Dy3Ti3V6B4 in P3m1, no. 156
functional: ML-r2SCAN
shear modulus of elasticity: 58 GPa

Ba6N3Br2F in P-3m1
functional: ML-r2SCAN+rVV10
shear modulus of elasticity: 22 GPa

Zr5N6 in P6_3/mcm, no. 193
functional: ML-r2SCAN
shear modulus of elasticity: 126 GPa

C7H3KN2O6 in C2/c, no. 15
functional: ML-r2SCAN+rVV10
shear modulus of elasticity: 8 GPa